ML estimates for materials that may not exist.

indium tellurate [P321], nitrogen on the oxygen site
functional: ML-r2SCAN with HSE06 band edges
remark: further charges may be stable
(0/−1) thermodynamic transition level above the valence band edge: 2.6 eV

Ag2GaAlS4 [I-4], antisite aluminum on the silver sublattice
functional: ML-r2SCAN with HSE06 band edges
remark: further charges may be stable
(0/−1) thermodynamic transition level above the valence band edge: 2.7 eV

tin disulfide [Ibam], aluminum on the tin site
functional: ML-r2SCAN+rVV10 with HSE06 band edges
remark: further charges may be stable
(0/−1) thermodynamic transition level above the valence band edge: 0.9 eV

SrAl2S4 [Fddd], Eu on Al's site
functional: ML-r2SCAN with HSE06 band edges
remark: further charges may be stable
(0/−1) thermodynamic transition level above the valence band edge: 2.6 eV

Ba2BeTe3 [Cmc2_1], lanthanum on the barium site
functional: ML-r2SCAN+rVV10 with HSE06 band edges
remark: further charges may be stable
(0/−1) thermodynamic transition level above the valence band edge: 2.2 eV

Tl2Rh2SnS6 [P-31m], antisite rhodium on the thallium sublattice
functional: ML-DD-RSH-CAM
remark: further charges may be stable
(0/−1) thermodynamic transition level above the valence band edge: 1.2 eV

SrWO4 [I41/a], interstitial H
functional: ML-DD-RSH-CAM
remark: further charges may be stable
(0/−1) thermodynamic transition level above the valence band edge: 6.0 eV

boron phosphide [F-43m], interstitial hydrogen
functional: ML-HSE06
remark: further charges may be stable
(0/−1) thermodynamic transition level above the valence band edge: 1.5 eV

NaLu(SO4)2 [P21/m], Ni on Na's site
functional: ML-r2SCAN with HSE06 band edges
remark: further charges may be stable
(0/−1) thermodynamic transition level above the valence band edge: 5.9 eV

magnesium orthogermanate [Fd-3m], silicon on the germanium site
functional: ML-HSE06
remark: further charges may be stable
(0/−1) thermodynamic transition level above the valence band edge: 5.6 eV

Rb2CsNbS4 [Fddd], iron on the niobium site
functional: ML-r2SCAN+rVV10 with HSE06 band edges
remark: further charges may be stable
(0/−1) thermodynamic transition level above the valence band edge: 2.0 eV

AuAlGeSe4 [I-4], missing aluminum atom
functional: ML-r2SCAN with HSE06 band edges
remark: further charges may be stable
(0/−1) thermodynamic transition level above the valence band edge: 0.5 eV

α-hafnium tungstate, interstitial hydrogen
functional: ML-HSE06
remark: further charges may be stable
(0/−1) thermodynamic transition level above the valence band edge: 4.7 eV

BaPdTeO6 [P312], antimony on the tellurium site
functional: ML-HSE06
remark: further charges may be stable
(0/−1) thermodynamic transition level above the valence band edge: 0.8 eV

Ag2MgSiO3S [Cm], missing silver atom
functional: ML-HSE06
remark: further charges may be stable
(0/−1) thermodynamic transition level above the valence band edge: 0.4 eV

BaYNaSe3 [Cmcm], oxygen on the selenium site
functional: ML-r2SCAN+rVV10 with HSE06 band edges
remark: further charges may be stable
(0/−1) thermodynamic transition level above the valence band edge: 2.8 eV